Rough figures, taken from calculations and perturbed at random.

For the ΔE_seg (bulk Ge → interface) for substitutional Al on Ge or Si sites at the Ge/Si(001) interface (1.69×10¹⁴ per cm²), the approximate DFT-HSE06 value is about 0.05 eV.
Approximate DFT-r2SCAN predicts the bulk-to-interface segregation energy ΔE_seg (GaAs bulk reference) for the In0.25Ga0.75As/GaAs(001) heterojunction with an interfacial Se_As defect (1.56×10¹⁴ per cm²) to be -0.18 eV.
With the approximate DFT-HSE06 functional, the ΔE_seg (bulk Ge → interface) for O_i at the Ge/Si(001) heterointerface (1.69×10¹⁴ per cm²) (remark: a nearly equal site gives another shift) works out to -1.63 eV.
[approximate DFT-r2SCAN] The ΔE_seg (bulk Si → interface) for In in place of Ge or Si at the interface of Si0.75Ge0.25 on Si(001) (1.69×10¹⁴ per cm²) (remark: the alloy is an ordered stand-in) is -0.19 eV.
The short answer is that the approximate DFT-r2SCAN bulk-to-interface segregation energy ΔE_seg (Si0.75Ge0.25 bulk reference) for tin substituted for germanium or silicon at the interface of Si0.75Ge0.25 grown on Si(001) (0.42×10¹⁴ per cm²) (remark: the alloy is an ordered stand-in) is about 0.1 eV.
If you need the bulk-to-interface segregation energy ΔE_seg (AlN bulk reference) for interfacial B occupying Al or Ga lattice sites in the AlN/GaN(0001) heterostructure (2.85×10¹⁴ per cm²), approximate DFT-r2SCAN gives about -0.11 eV.
The bulk-to-interface segregation energy ΔE_seg (GaN bulk reference) for the Al0.25Ga0.75N/GaN(0001) heterojunction with an interfacial Sb_N defect (0.71×10¹⁴ per cm²), according to approximate DFT-r2SCAN, is about -0.08 eV.
Using approximate DFT-HSE06, we find that the bulk-to-interface segregation energy ΔE_seg (GaN bulk reference) for interstitial F at the AlN/GaN(0001) interface (2.85×10¹⁴ per cm²) is -0.46 eV.
Approximate DFT-HSE06 predicts the bulk-to-interface segregation energy ΔE_seg (AlN bulk reference) for the AlN/GaN(0001) heterojunction with an interfacial S_N defect (2.85×10¹⁴ per cm²) to be -0.56 eV.
At the approximate DFT-r2SCAN level, the bulk-to-interface segregation energy ΔE_seg (In0.5Ga0.5P bulk reference) for interfacial Al occupying Ga or In lattice sites in the In0.5Ga0.5P/GaAs(001) heterostructure (0.78×10¹⁴ per cm²) is about 0.01 eV.
[approximate DFT-r2SCAN] The bulk-to-interface segregation energy ΔE_seg (GaN bulk reference) for Bi in place of N at the interface of Al0.25Ga0.75N on GaN(0001) (0.95×10¹⁴ per cm²) is about 0.00 eV.
[approximate DFT-r2SCAN] The bulk-to-interface segregation energy ΔE_seg (InP bulk reference) for interfacial C occupying As or P lattice sites in the In0.5Al0.5As/InP(001) heterostructure (1.43×10¹⁴ per cm²) is about -0.30 eV.
Approximate DFT-r2SCAN predicts the bulk-to-interface segregation energy ΔE_seg (Si0.75Ge0.25 bulk reference) for magnesium substituted for germanium or silicon at the interface of Si0.75Ge0.25 grown on Si(001) (1.69×10¹⁴ per cm²) (remark: the alloy is an ordered stand-in) to be about 0.09 eV.
